Estimated by a model fitted to DFT

When the monoclinic AlGa₃N₄(010) [wurtzite (11-20)]/scheelite-type CaZnF₄(001) interface is calculated with ML-estimated r²SCAN+rVV10, the separation work is 2.14 J/m^2.

We ran ML-estimated r²SCAN+rVV10 on the tetragonal W₂B(101)/fcc Cu(111) interface and found that its separation work is 3.77 J/m^2.

When Pm-3m NiAl(110) on Fm-3m VN(100) is calculated with ML-estimated r²SCAN+rVV10, the separation work is 1.68 J/m^2.

When I41/amd CaCrO4(101) on Pnma P2O5(100) is calculated with ML-estimated r²SCAN+rVV10, the separation work is 0.34 J/m^2.

We ran ML-estimated r²SCAN+rVV10 on P63/mmc Nd(0001) on P63/mmc Zr(10-11) and found that its separation work is 2.61 J/m^2.

We ran ML-estimated r²SCAN+rVV10 on Cmcm ScGe(111) on I-42d CuInS2(103) (remark: this method failed a lab check: work of separation) and found that its separation work is 1.66 J/m^2.

We ran ML-estimated r²SCAN+rVV10 on I-42d CuGaSe2(101) on Pm-3m TlBr(110) and found that its separation work is 0.36 J/m^2.

When the rhombohedral RbLaS₂(101̄1)/trigonal Se(101̄0) interface is calculated with ML-estimated r²SCAN+rVV10, the separation work is 0.31 J/m^2.

When I41/a BaWO4(101) on I41/amd LuVO4(110) is calculated with ML-estimated r²SCAN+rVV10, the separation work is 0.58 J/m^2.

We ran ML-estimated r²SCAN+rVV10 on the face-centered cubic Pd(110)/tetragonal AgAlSe₂(103) interface (remark: this method failed a lab check: work of separation) and found that its separation work is 2.49 J/m^2.

When the L12 TmIn₃(110)/tetragonal InBi(001) interface is calculated with ML-estimated r²SCAN+rVV10, the separation work is 1 J/m^2.

We ran ML-estimated r²SCAN+rVV10 on Fm-3m NiSi2(110) on P2/c YTaO4(001) (remark: this method failed a lab check: work of separation) and found that its separation work is 0.67 J/m^2.

When the antifluorite Rh₂P(110)/bct In(001) interface is calculated with ML-estimated r²SCAN+rVV10, the separation work is 2.53 J/m^2.

We ran ML-estimated r²SCAN+rVV10 on Pm-3m Cu3Au(110) on Pca21 ZrO2(210) (remark: this method failed a lab check: work of separation) and found that its separation work is 1.3 J/m^2.

We ran ML-estimated r²SCAN+rVV10 on the hexagonal Hf₅Si₃(101̄0)/tetragonal ZrSiSe(001) interface and found that its separation work is 2.13 J/m^2.

We ran ML-estimated r²SCAN+rVV10 on the cubic Hg₃S₂Cl₂(100)/tetragonal Ba₃In₂O₆(001) interface and found that its separation work is 0.79 J/m^2.